Surrogate-model predictions

According to ML-predicted r2SCAN+rVV10, TiRe(111) [Pm-3m] deposited on NdCd(100) [Pm-3m] has a work of separation of 3.7 J/m².